Neither calculated nor measured, every value below is a machine-learned model's estimate of what the named method would find. Some random noise has been added.

The entry for an extra Ag atom on the monolayer and substitutional Cr on the Mo site side by side in monolayer MoSe2 records the surrogate HSE06 pair dissociation energy (energy needed to split the neutral pair into isolated neutral defects) as 1.48 eV.
When the N_i defect in the first coordination shell of the La-on-Mo substitution in bulk 2H-MoS2 is treated with surrogate HSE06, the association energy (energy released on pairing, with all species neutral) is 2.2 eV.
Here the pair stabilization energy (energy saved by combining two neutral defects into a neutral complex) for the centre in zircon, ZrSiO4 resulting from the capture of one B atom in an interstitial position by a vacancy left by a missing O atom is given by surrogate HSE06 as 2.4 eV.
Based on surrogate HSE06, the pairwise binding energy for bulk 2H-WSe2 containing a vacant W site and the H-on-Se substitution as nearest neighbours (remark: all defects neutral) is estimated at about 0.9 eV.
Method: surrogate HSE06; property: defect-pair binding energy; structure: Al substituting for Si and a single Ta interstitial on neighbouring sites in β-Si3N4 (remark: all defects neutral); value: about 4.8 eV.
Here the defect-pair binding energy for a vacant Se site next to one Ti atom in an interstitial position in WSe2 (P63/mmc) (remark: all defects neutral) is given by surrogate HSE06 as 2.7 eV.
For a pair of adjacent defects in fluorite CaF2 comprising the Cl_F substitutional defect and the Se-on-F substitution (remark: all defects neutral), the pair binding energy at the surrogate HSE06 level of theory is about 0.1 eV.
With exchange and correlation described by surrogate HSE06, the binding energy (energy released when two neutral defects form a neutral pair) for Cl occupying one Sb site with Cu substituting for Ga as its nearest neighbour in GaSb is about 1.8 eV.
Surrogate HSE06 pair binding energy for an extra Ti atom between lattice sites directly beside one N atom in place of a host O atom in rutile GeO2 (remark: all defects neutral): 3.7 eV.
With surrogate HSE06, the pair stabilization energy (energy saved by combining two neutral defects into a neutral complex) for the first-neighbour pair formed by the Cl interstitial and Ba at a site normally held by Ga in zinc-blende GaAs is 1.5 eV.
Question: For substitutional P on the Zr site and an extra Ni atom between lattice sites in adjacent positions in the ZrO2 lattice, what is the defect binding energy (pair and separate parts all uncharged, positive means bound) in surrogate HSE06? Answer: about 1.9 eV.
The defect-pair binding energy (all species neutral, positive for attraction) obtained with surrogate HSE06 for Sc substituting for Cu in the first coordination shell of the Pd_i defect in cuprite Cu2O is about 1.5 eV.
We report the surrogate HSE06 pair dissociation energy (energy needed to split the neutral pair into isolated neutral defects) for substitutional In on the Al site and a single Cl interstitial on neighbouring sites in AlAs as 0.42 eV.
The surrogate HSE06 pairwise binding energy for a complex of the Ru_i defect and Bi substituting for O at nearest-neighbour separation in SnO2 (P42/mnm) (remark: all defects neutral) is 0.9 eV.
Applied to the first-neighbour pair formed by Ti at a site normally held by Zn and an interstitial Ag atom in ZnO (P63mc), surrogate HSE06 gives the pair binding energy (energy of the isolated neutral defects minus that of the neutral pair) as about 0.4 eV.
For reference, the surrogate HSE06 binding energy for the nearest-neighbour pair of substitutional Ag and Se substituting for C in diamond (remark: all defects neutral) is 2.68 eV.
For an extra Cl atom between lattice sites adjacent to one Ag atom in an interstitial position in rhombohedral LaAlO3, surrogate HSE06 gives the complex binding energy (sum of the two neutral formation energies minus that of the neutral pair) as about 4.4 eV.
Estimated neutral-pair binding energy (positive when the pair is more stable than its separate neutral parts) for the 1NN complex of an adsorbed Ti atom with substitutional Li on the W site in monolayer WSe2 (surrogate HSE06): about 5.6 eV.
